compound	theory	remark	density (d) [g/cc]
amorphous As7Ge53Si18Te22	ML-r2SCAN+rVV10	a learned potential made the glass	4.92
amorphous Ag28Si28Te44	ML-r2SCAN+rVV10	a learned potential made the glass	5.80
amorphous Ge27As13Se60	ML-r2SCAN+rVV10	a learned potential made the glass	4.28
amorphous Ta0.36Zr0.3Sn0.19Te0.15O2.18	ML-r2SCAN+rVV10	a learned potential made the glass	6.50